Machine-learning estimates, not calculations

estimated r2SCAN gives vacancy-mediated selenium diffusion in Ge in Fd-3m (diamond-cubic, on Ge's site, paired with a vacancy of Ge, charge 0) a migration barrier of 1.38 eV. ML-estimated HSE06 predicts that diffusing Sn interstitials in the +2 charge state in ZrSiO4 in I41/amd (zircon-type) has a migration barrier of 0.8 eV. ML-r2SCAN gives interstitial Mn diffusion in HfSiO4 in I41/amd (zircon-type, charge +4) a migration barrier of 0.91 eV. ML-r2SCAN gives vacancy-mediated iron diffusion in GaAs in F-43m (zinc-blende, on Ga's site, paired with a vacancy of Ga, charge -2) a kinetic barrier to long-range diffusion of 2.06 eV.